A fitted model's guesses for real and hypothetical materials

- intermetallic BaPt2Sn2 (C2/m, no. 12), neutral Pt vacancy, platinum chemical potential at its upper limit: ML-r²SCAN ΔEf 1.41 eV
- 2L-TaNi2Te2: ML-r2SCAN+rVV10 (remark: this method failed a lab check) W_sep 0.371 J/m²
- LiMg2IO6 (Fm-3m, no. 225): ML-HSE estimated band gap Eg 4.28 eV
- 2L-SnSeS: ML-r2SCAN+rVV10 (remark: this method failed a lab check) W_sep 0.250 J/m²
- interface between Ag (111) and ScB2 (10−11): ML-r2SCAN+rVV10 (remark: this method failed a lab check) ideal work of separation 2.16 J/m²
- intermetallic PtAu2Al6(112) surface (I4/mmm, no. 139): ML-r²SCAN surface energy 1.29 J/m²
- interface between Cu3Au (111) and InTaO4 (−111): ML-r2SCAN+rVV10 with HSE06 band edges Schottky barrier to the conduction band 2.16 eV
- ScAlN2 (010) [wurtzite (10-10)] deposited on KNdTe2 (0001): ML-r2SCAN+rVV10 with HSE06 band edges (remark: 4f levels left out) VBO (ScAlN2 relative to KNdTe2) -1.18 eV